Predictions of a model fitted to DFT for materials that may not exist:

ZnO (10-10) covered by HfCo2 was studied in ML-r²SCAN with HSE06 band edges (remark: this method failed a lab check), where its electron barrier equals -0.3 eV.